Machine-learning estimates, not calculations

sinoite (disilicon dinitride oxide), Cl(N)-Sr(Si) pair / estimated HSE06 / E_bind (p-type limit, E_F = E_v, > 0 is attractive): 0.77 eV
ordered Hf0.5Zr0.5O2 [Pc], Ge(Hf)-Cr(i) pair, alloy in an ordered configuration / ML-HSE06 / E_bind (neutral defects, > 0 is attractive): 0.89 eV
3C-silicon carbide [F-43m], F(Si)-F(i) pair / estimated HSE06 / E_bind (neutral defects, > 0 is attractive): 4.67 eV
cubic diamond (carbon), Ga(C)-N(C) pair / surrogate HSE06 / E_bind ((Ga(C)-N(C))^{-2} from Ga(C)^{-1} + N(C)^{-1}, > 0 is attractive): 1.02 eV
zinc-blende SiGe [F-43m], Bi on Ge's site next to interstitial N, an ordered alloy / ML-predicted HSE06 / E_bind (E_F = E_v + E_g/2, > 0 is attractive): 0.63 eV
quartz (silica) [P3221], N(O)-Sb(Si) pair / ML-estimated HSE06 / E_bind (neutral defects, > 0 is attractive): 3.67 eV
cubic boron nitride, Ga(B)-S(N) pair / estimated HSE06 (remark: shallow levels aren't counted) / ε(+1/0) − E_v: 4.34 eV
zinc-blende aluminum arsenide, interstitial Mo (Mo(i)) diffusion, net charge 0 / ML-estimated r2SCAN / migration barrier: 1.59 eV
cubic gallium arsenide, Mg(Ga)-Sr(Ga) pair / ML-predicted HSE06 (remark: shallow levels aren't counted) / ε(−1/−2) − E_v: 0.48 eV
zinc-blende ZnS [F-43m], Ta(Zn)-Y(Zn) pair / estimated HSE06 / E_bind ((Ta(Zn)-Y(Zn))^{0} from Ta(Zn)^{-1} + Y(Zn)^{+1}, > 0 is attractive): 0.68 eV
c-silicon, Te(Si)-Mn(i) pair / ML-estimated HSE06 / E_bind (neutral defects, > 0 is attractive): 0.8 eV
monoclinic zirconia [P21/c], Ge(Zr)-Zn(Zr) pair / estimated HSE06 / E_bind (E_F = E_v + E_g/2, > 0 is attractive): 0.34 eV
o-hafnium oxide [Pca21], Lu(Hf)-Sn(Hf) pair / estimated HSE06 / E_bind ((Lu(Hf)-Sn(Hf))^{+1} from Lu(Hf)^{+1} + Sn(Hf)^{0}, > 0 is attractive): 0.19 eV
zircon-type ZrSiO4, interstitial Ag (Ag(i)) diffusion, net charge 0 / surrogate r2SCAN / migration barrier: 0.06 eV
w-aluminum nitride, Hf(Al)-Cl(i) pair / surrogate HSE06 / E_bind (p-type limit, E_F = E_v, > 0 is attractive): -0.21 eV
monoclinic gallium oxide, Sb(Ga)-Sn(Ga) pair / ML-HSE06 (remark: shallow levels aren't counted) / E_c − ε(+3/+1): 1.16 eV
hexagonal gallium nitride, P(N)-Sn(Ga) pair / estimated HSE06 / E_bind ((P(N)-Sn(Ga))^{+1} from P(N)^{0} + Sn(Ga)^{+1}, > 0 is attractive): -0.06 eV
alpha-alumina [R-3c], Be(Al)-C(Al) pair / ML-predicted HSE06 (remark: shallow levels aren't counted) / ε(+1/0) − E_v: 1.28 eV
InGaZnO4 [P2/m], Ba on Ga's site next to Ti on In's site, an ordered alloy / ML-predicted HSE06 / E_bind ((Ba(Ga)-Ti(In))^{+1} from Ba(Ga)^{0} + Ti(In)^{+1}, > 0 is attractive): 0.4 eV
2H-WSe2 [P63/mmc], K on W's site next to Mo on W's site / ML-predicted HSE06 (remark: shallow levels aren't counted) / ε(0/−1) − E_v: 0.46 eV
zinc-blende ZnTe, interstitial Y (Y(i)) diffusion, singly positive / ML-predicted HSE06 / migration barrier: 1.27 eV
diamond-cubic germanium, Ge-vacancy-assisted migration of Ge-site Sb, doubly negative / ML-estimated r2SCAN / migration barrier: 0.98 eV
bixbyite indium oxide, As(In)-Sn(In) pair / estimated HSE06 / E_bind (E_F = E_v + E_g/2, > 0 is attractive): -0.56 eV
rutile SnO2 [P42/mnm], F on O's site next to Na on Sn's site / ML-HSE06 / E_bind ((F(O)-Na(Sn))^{+1} from F(O)^{+1} + Na(Sn)^{0}, > 0 is attractive): 1.15 eV
wurtzite beryllium oxide, Ca(Be)-Cr(i) pair / ML-estimated HSE06 (remark: shallow levels aren't counted) / ε(−1/−2) − E_v: 8.4 eV
ordered zinc-blende In0.5Ga0.5As, interstitial Zn (Zn(i)) diffusion, net charge 0 / ML-predicted r2SCAN / migration barrier: 0.57 eV
hafnon (hafnium silicate), B(Si)-Sb(Si) pair / estimated HSE06 / E_bind ((B(Si)-Sb(Si))^{0} from B(Si)^{-1} + Sb(Si)^{+1}, > 0 is attractive): 0.53 eV
alpha-calcium fluoride, Hf(Ca)-La(Ca) pair / ML-estimated HSE06 (remark: shallow levels aren't counted) / ε(+2/+1) − E_v: 7.46 eV
zinc-blende cadmium telluride, Cd-vacancy-assisted migration of Cd-site Mo, singly negative / ML-r2SCAN / migration barrier: 1.47 eV
2H-molybdenum disulfide, F(S)-P(Mo) pair / ML-estimated HSE06 (remark: shallow levels aren't counted) / ε(0/−1) − E_v: 1.15 eV
La2O3 [P-3m1], Br migration by the interstitial mechanism, hexagonal, charge +1 / surrogate HSE06 / migration barrier: 1.05 eV
cubic scandium oxide [Ia-3], Cl(i)-H(i) pair / estimated HSE06 / E_bind (E_F = E_v + E_g/2, > 0 is attractive): 0.2 eV